Learned estimates of DFT results (not calculations):

With ML-r²SCAN+rVV10, we obtain for MnCl₄·8H₂O in #15 a m_h of 19.4 m_0.
Calculations on Li₂LaSbBr₈ in #15 with ML-r²SCAN+rVV10 yield a m_h of 2.53 m_0.
With ML-r²SCAN+rVV10, we obtain for ordered SrI₁.₅Br₀.₅ in #12 a m_h of 1.79 m_0.
With ML-r²SCAN, we obtain for SrAl₂As₂O₇ in #155 a m_h of 6.3 m_0.